Machine-learning estimates, not calculations

Crystal, Theory, Remark, Work of separation [J/m²]
ZnGa2Te4(100) (I-4)/CuAlO2(01-12) (R-3m), estimated r2SCAN+rVV10, -, 0.3
Zr2Ni(101) (I4/mcm)/Ta2N(10-10) (P-31m), estimated r2SCAN+rVV10, -, 4.4
VB2(10-11) (P6/mmm)/PrH2(110) (Fm-3m), estimated r2SCAN+rVV10, -, 1.9
C(111) (Fd-3m)/Na3As(10-10) (P6_3/mmc), estimated r2SCAN+rVV10, -, 0.9
Fm-3m Pt(111) on Cmcm SnSe(111), estimated r2SCAN+rVV10, this method failed a lab check: work of separation, 1.9
TaB2(10-11) (P6/mmm)/PbS(100) (Fm-3m), estimated r2SCAN+rVV10, this method failed a lab check: work of separation, 1.2
TiSi2(021) (Cmcm)/ThO2(111) (Fm-3m), estimated r2SCAN+rVV10, this method failed a lab check: work of separation, 0.9
La(001) on Li3PO4(010) (lithiophosphate structure), estimated r2SCAN+rVV10, this method failed a lab check: a work of adhesion's change between two substrates, 0.6
BaAg5(0001) (P6/mmm)/AlGaAs2(100) (P-4m2) [zincblende (110)], estimated r2SCAN+rVV10, this method failed a lab check: work of separation, 1.2
NbB2(11-20) (P6/mmm)/Rh(100) (Fm-3m), estimated r2SCAN+rVV10, -, 5.2
P-6m2 MoC(10-11) on Fm-3m Cu(111), estimated r2SCAN+rVV10, -, 3.2
NbSb2(20-1) (C2/m)/Rb2HgO2(110) (I4/mmm), estimated r2SCAN+rVV10, this method failed a lab check: work of separation, 0.6
LaCd(110) (Pm-3m)/Nb3Si2(110) (P4/mbm), estimated r2SCAN+rVV10, -, 3.1
NdTe(100) (Fm-3m)/ScGe(111) (Cmcm), estimated r2SCAN+rVV10, -, 1.1
Pbam Bi2Al4O9(001) on Fm-3m TbN(100), estimated r2SCAN+rVV10, -, 1
Ba2NF(01-12) (R-3m)/Ge4As2Te7(0001) (R-3m), estimated r2SCAN+rVV10, -, 0.5